## W5Si3 on β-Ga2O3(-201)
ML-r2SCAN with HSE06 band edges results
remark: this method failed a lab check
electron injection barrier: 0.06 eV

## Ge₀.₉₀₆₂₅Si₀.₀₉₃₇₅/ZnSe heterojunction, (001) orientation, at the in-plane lattice constant of GaAs
ML-HSE06+SOC results
remark: this method failed a lab check
valence band offset of Si₀.₀₉₃₇₅Ge₀.₉₀₆₂₅ with respect to ZnSe: 1.46 eV

## Ga₂AsP(001) [zincblende (100)] on a CaCO₃(10-14) substrate
ML-r2SCAN+rVV10 with HSE06 band edges results
valence band offset of Ga₂AsP with respect to CaCO₃: 3.63 eV

## amorphous Mg–Si–O–N (22.7 at.% Mg, 20.2 at.% Si, 45.1 at.% O and 12 at.% N)
ML-DFT (r2SCAN) results
remark: a learned potential made the glass
formation energy: -2.50 eV/atom